Machine-learning estimates, not calculations

{"compound": "orthorhombic Co2Si(101)/tetragonal Pd4Se(110) interface", "method": "ML-estimated r²SCAN+rVV10", "work per unit area to separate the interface into two free surfaces [J m-2]": 3.84}
{"compound": "Pm-3m CoGa(110) on P42/mnm SnO2(100)", "method": "ML-estimated r²SCAN+rVV10", "remark": "this method failed a lab check: work of separation", "work per unit area to separate the interface into two free surfaces [J m-2]": 1.32}
{"compound": "cubic Fe(100)/hexagonal LaGa2(10-12) interface", "method": "ML-estimated r²SCAN+rVV10", "work per unit area to separate the interface into two free surfaces [J m-2]": 2.76}
{"compound": "tetragonal Sn(100)/orthorhombic Rh2S3(100) interface", "method": "ML-estimated r²SCAN+rVV10", "remark": "this method failed a lab check: work of separation", "work per unit area to separate the interface into two free surfaces [J m-2]": 1.32}
{"compound": "orthorhombic P(010)/hexagonal BN(0001) interface", "method": "ML-estimated r²SCAN+rVV10", "work per unit area to separate the interface into two free surfaces [J m-2]": 0.34}
{"compound": "P63/mmc WSe2(0001) on F-43m GaN(110)", "method": "ML-estimated r²SCAN+rVV10", "work per unit area to separate the interface into two free surfaces [J m-2]": 0.41}
{"compound": "wurtz-stannite Cu2HgSiSe4(010)/rhombohedral MgAl2Se4(0001) interface", "method": "ML-estimated r²SCAN+rVV10", "work per unit area to separate the interface into two free surfaces [J m-2]": 0.25}
{"compound": "tetragonal Fe2B(001)/cubic VH2(111) interface", "method": "ML-estimated r²SCAN+rVV10", "work per unit area to separate the interface into two free surfaces [J m-2]": 4.02}
{"compound": "cubic LaPt2(110)/cubic ZnS(110) interface", "method": "ML-estimated r²SCAN+rVV10", "remark": "this method failed a lab check: work of separation", "work per unit area to separate the interface into two free surfaces [J m-2]": 1.67}
{"compound": "Fm-3m Pd(100) on Fd-3m Co3O4(110)", "method": "ML-estimated r²SCAN+rVV10", "remark": "this method failed a lab check: work of separation", "work per unit area to separate the interface into two free surfaces [J m-2]": 2.11}
{"compound": "Pm-3m ZrRh3(100) on P21/m ZrSe3(001)", "method": "ML-estimated r²SCAN+rVV10", "remark": "this method failed a lab check: work of separation", "work per unit area to separate the interface into two free surfaces [J m-2]": 2.15}
{"compound": "fcc Co(100)/rhombohedral NaYS2(10-14) interface", "method": "ML-estimated r²SCAN+rVV10", "remark": "this method failed a lab check: work of separation", "work per unit area to separate the interface into two free surfaces [J m-2]": 1.37}
{"compound": "Fm-3m Rh(100) on Cmcm ZrSi2(001)", "method": "ML-estimated r²SCAN+rVV10", "work per unit area to separate the interface into two free surfaces [J m-2]": 4.85}
{"compound": "hexagonal V2AlC(0001)/hexagonal TaB2(10-11) interface", "method": "ML-estimated r²SCAN+rVV10", "work per unit area to separate the interface into two free surfaces [J m-2]": 4.62}
{"compound": "P63/m Nb3Te4(10-10) on Cmcm ScGe(010)", "method": "ML-estimated r²SCAN+rVV10", "work per unit area to separate the interface into two free surfaces [J m-2]": 1.25}
{"compound": "L12 Ni3Si(111)/L12 HfIr3(111) interface", "method": "ML-estimated r²SCAN+rVV10", "work per unit area to separate the interface into two free surfaces [J m-2]": 4.62}
{"compound": "P63/mmc Ta3AlC2(0001) on Immm Rb2PtS2(001)", "method": "ML-estimated r²SCAN+rVV10", "remark": "this method failed a lab check: work of separation", "work per unit area to separate the interface into two free surfaces [J m-2]": 0.64}
{"compound": "orthorhombic Ti3B4(001)/B2 YAg(111) interface", "method": "ML-estimated r²SCAN+rVV10", "work per unit area to separate the interface into two free surfaces [J m-2]": 2.25}
{"compound": "anti-rutile-type Ti2N(101)/Tl(0001) interface", "method": "ML-estimated r²SCAN+rVV10", "remark": "this method has passed no lab check, and failed one on pairs that react", "reversible work per unit area to separate the interface into two free surfaces [J m-2]": 1.82}
{"compound": "rock-salt PaAs(100)/cubic SrTiO3(100) interface", "method": "ML-estimated r²SCAN+rVV10", "remark": "this method failed a lab check: work of separation", "work per unit area to separate the interface into two free surfaces [J m-2]": 2.36}
{"compound": "Pnma Ru4Si3(001) on P63/mmc TlInS2(10-10)", "method": "ML-estimated r²SCAN+rVV10", "remark": "this method failed a lab check: work of separation", "work per unit area to separate the interface into two free surfaces [J m-2]": 1.22}
{"compound": "Fm-3m Pt(111) on P3121 AlPO4(0001)", "method": "ML-estimated r²SCAN+rVV10", "remark": "this method failed a lab check: work of separation", "work per unit area to separate the interface into two free surfaces [J m-2]": 1.58}
{"compound": "tetragonal Bi2O2Se(101)/monazite NdPO4(010) interface", "method": "ML-estimated r²SCAN+rVV10", "work per unit area to separate the interface into two free surfaces [J m-2]": 0.48}
{"compound": "Cmcm VB(010) on P-62m Pd2Si(10-10)", "method": "ML-estimated r²SCAN+rVV10", "work per unit area to separate the interface into two free surfaces [J m-2]": 4.12}